crystal; symmetry; system; method; result
SrRh4Ni8; I4/mmm; -; ML-r2SCAN; rms band velocity at the Fermi level 2.86 ×10⁵ m/s
La4Bi2O3S6; Iba2; (100) surface, from the bulk band edges; ML-r2SCAN; conduction band minimum below the vacuum level 3.42 eV
monoclinic C₇H₁₁NO₃S; Cc, monoclinic; -; ML-r2SCAN+rVV10; vibrational Helmholtz free energy at 1000 K 44 meV per atom
monoclinic YZr₂TaSnO₉; P2₁/c, monoclinic; -; ML-r2SCAN; E_form (SOC) -3.21 eV per atom